Estimates for ideal, clean interfaces

## hexagonal Ti (0001) with a hexagonal VB$_{2}$ (10-12) overlayer
ML-r²SCAN+rVV10 results
separation work: 5.48 J m-2

## Pm-3m ZrRu(110) on P6422 TaSi2(10-10)
ML-r²SCAN+rVV10 results
separation work: 4.52 J m-2

## La(001) on C-ended Ti3AlC(001) (antiperovskite structure)
ML-r²SCAN+rVV10 results
remark: this method has passed no lab check, and failed one on pairs that react
ideal work of separation (W$_{sep}$): 2.08 J m-2

## rhombohedral HgIn (11-20) with a cubic HfC (100) overlayer
ML-r²SCAN+rVV10 results
separation work: 1.28 J m-2

## I4/mcm Fe2B(001) on Pm-3m LaPd3(111)
ML-r²SCAN+rVV10 results
separation work: 2.9 J m-2

## tetragonal Sn (110) with a cubic LaCd (110) overlayer
ML-r²SCAN+rVV10 results
separation work: 1.86 J m-2

## rhombohedral SbI$_{3}$ (10-11) with a body-centered cubic W (110) overlayer
ML-r²SCAN+rVV10 results
remark: this method failed a lab check: work of separation
separation work: 1.89 J m-2

## hexagonal AlN (10-10) with a cubic LaP (100) overlayer
ML-r²SCAN+rVV10 results
separation work: 1.08 J m-2

## Pm-3m TiRe(110) on Pa-3 PdAs2(110)
ML-r²SCAN+rVV10 results
separation work: 3.57 J m-2

## tetragonal AgAlSe$_{2}$ (101) with a tetragonal Sn (100) overlayer
ML-r²SCAN+rVV10 results
remark: this method failed a lab check: work of separation
separation work: 0.66 J m-2

## pyroxene-type BiGaO$_{3}$ (010) with a hexagonal Ta$_{2}$GaC (0001) overlayer
ML-r²SCAN+rVV10 results
remark: this method failed a lab check: work of separation
separation work: 1.51 J m-2

## cubic YNiBi (100) with a cubic Pd$_{13}$Te$_{3}$ (100) overlayer
ML-r²SCAN+rVV10 results
remark: this method failed a lab check: work of separation
separation work: 2.5 J m-2